Machine-learning estimates for possibly hypothetical materials

We ran ML-r2SCAN meta-GGA on Mg/Cr site exchange in magnesium chromium oxide MgCrO4 (space group P2/c) (charge: 0) and found that its energy to exchange two nearby atoms is 2.47 eV. We ran ML-r²SCAN+U on the titanium palladium platinum oxide TiPdPtO6 (space group P-31c) (remark: without LO-TO splitting) and found that its highest zone-center phonon frequency is 700 cm-1. When CrMn2CoC (space group P4/mmm) is calculated with ML-r2SCAN meta-GGA, the plasma frequency is 3.14 eV. When a neutral Ga vacancy in Sr4Ga2O (space group I41/amd) (Ga-rich) is calculated with ML-r2SCAN meta-GGA, the formation energy is 1.89 eV. When the (100) surface of Mn5YN4 (space group C2/m) is calculated with ML-r2SCAN meta-GGA, the work function is 3.35 eV. When Ge on a lattice site in P (space group P-1) is calculated with ML-HSE06 hybrid DFT (remark: further charges may be stable), the transition level above valence band (0/-1) is 1.09 eV. When RbAg2FeF8 (space group P-1) is calculated with ML-r²SCAN+U, the mean electron effective mass is 4.2 m_e. When the Ta-Ni-Ir compound Ta2NiIr (space group I4/mmm) is calculated with ML-r2SCAN meta-GGA, the shear modulus is 80 GPa. We ran an ML model of a learned potential on non-crystalline Y0.42Si0.41Ti0.17O1.324N0.311 and found that its density is 4.02 g/cm³. When non-crystalline (ZrO2)0.51(HfO2)0.26(TiO2)0.23 is calculated with ML-r²SCAN+rVV10 (remark: a learned potential made the glass), the density is 6.25 g/cm³. When the AlxGa1−xAs (x = 0.375)/Al0.125Ga0.875As0.8125P0.1875 heterojunction on GaAs(001) is calculated with ML-HSE06 + SOC (remark: this method failed a lab check), the hole barrier from the first layer into the second is -0.08 eV. We ran ML-r²SCAN+rVV10 on non-crystalline (Al2O3)0.667(Y2O3)0.135(SiO2)0.198 (remark: a learned potential made the glass) and found that its density is 3.43 g/cm³. We ran ML-r²SCAN+U on a learned potential's paths on F migration by the vacancy mechanism in CrSbF10 (space group P21/c) (charge: 1, path: the easiest) and found that its migration barrier is 0.48 eV. We ran ML-r2SCAN meta-GGA on a (110) slab of Hf8BN7 (space group Fm-3m) and found that its work function is 2.89 eV. We ran ML-r2SCAN meta-GGA on SnZnAsP (space group Cc) (temperature: 300) and found that its mean lattice thermal conductivity with one isotope of each element at 300 K by the Boltzmann equation in r2SCAN is 23.8 W/(m K). When amorphous Si41Y31Mg16Pb12 oxynitride with 18% N is calculated with ML-r2SCAN meta-GGA (remark: a learned potential made the glass), the static dielectric constant is 13.0. We ran ML-RPBE on a (11-1) slab of Mg-Au-Zn compound Mg6AuZn5 (space group P2/m) and found that its adsorption energy of H by RPBE is 0.10 eV. When the ZnxCd1−xSe (x = 0.1875)/ZnxMg1−xSe (x = 0.1875) heterojunction on GaSb(110) is calculated with ML-HSE06 + SOC (remark: this method failed a lab check), the electron barrier from the first layer into the second is 0.86 eV. When a (2-1-12) slab of scandium titanium carbide Sc3Ti6C8 (space group P31m) is calculated with ML-r2SCAN meta-GGA, the surface energy is 1.66 J/m2. When HfO2 covered by TiY is calculated with ML-r2SCAN meta-GGA (remark: a learned potential made the glass), the unrelaxed work of separation is 3.89 J/m². When amorphous Ge69Hf16Co15 oxide is calculated with ML-r²SCAN with HSE06's shift (remark: a learned potential made the glass; this method failed a lab check), the predicted Tauc gap is 4.66 eV. We ran ML-r²SCAN+rVV10 with HSE06 band edges on a hexagonal WC(10-11)/cubic ZnGa2O4(100) stack (remark: this method failed a lab check) and found that its electron barrier is 0.72 eV. We ran ML-r²SCAN+rVV10 on non-crystalline B50P50 (at.%, 2.417 g/cm3) (remark: a learned potential made the glass) and found that its Young's modulus is 167 GPa. When ThGeO3 (space group Pmn21) is calculated with ML-r2SCAN meta-GGA, the mean lattice thermal conductivity with one isotope of each element at 300 K by the Boltzmann equation in r2SCAN is 5.4 W/(m K).